Surrogate-model predictions

- zircon-type HfSiO4, Al_Si-Fe_Si pair: estimated HSE06 (remark: shallow levels aren't counted) transition level below conduction band (0/-1) 5.76 eV